TaFe3As2O9 in P-1, no. 2; ML-r2SCAN+U; effective mass (holes) 24.9 mₑ
two-layer TaFeTe3; ML-r2SCAN+rVV10 (remark: this method failed a lab check); work of separation W_sep 0.334 J/m²
Sr3Hg3As2PF3 in P-3m1, no. 164; ML-r²SCAN; effective mass (holes) 0.52 mₑ
Ag3NbS4 in P-43m, no. 215, N replacing S; ML-r2SCAN+rVV10 with HSE06 band edges (remark: further charges may be stable); trap level E_t − E_v (0/−) 0.76 eV
InSi2AsSe6 in P-31c, no. 163; ML-r²SCAN; static relative permittivity 20.8
Sr2LaSbO6 in R-3, Sm on La's site; ML-r2SCAN with HSE06 band edges (remark: further charges may be stable; 4f levels left out); trap level E_t − E_v (0/−) 5.22 eV
Cs2MgBr4 in Pnma, (101) surface, from the bulk band edges; ML-r2SCAN+rVV10; ionization potential (IP) 6.74 eV
Pr2Co15Ga2 in R-3m, no. 166; ML-r²SCAN; intraband plasma frequency 3.18 eV
bilayer CoSe; ML-r2SCAN+rVV10 (remark: this method failed a lab check); work of separation W_sep 0.380 J/m²
Cu2TiO4 in Pnma, (101) surface; ML-r²SCAN; ionization potential (IP) 5.90 eV
Li2HgSiTe4 in I-42m, no. 121, Li_i migration, ion charge: 1, path: the easiest; ML-r2SCAN+rVV10 on a learned potential's paths; E_m 0.33 eV
Fm-3m Pb(110) on I-43d Bi4Si3O12(110); ML-r2SCAN+rVV10 (remark: this method failed a lab check); W_sep 0.61 J/m²
La2MoO6 in Pmn21, La and Mo on each other's sites, charge: 0; ML-r²SCAN; formation energy of a close antisite pair 3.16 eV
AgTc electrode on a-ZrO2, with 2 interfacial O atoms per nm²; ML-r²SCAN (remark: a learned potential made the glass; this method failed a lab check); effective workfunction Φ_eff 4.41 eV
LaGa3Ge(1 3 0) slab in Cmcm, no. 63; ML-r²SCAN; vacuum work function 3.93 eV
Na2BeO2 in Ibam, no. 72; ML-G0W0 with spin-orbit coupling; predicted band-gap energy 6.68 eV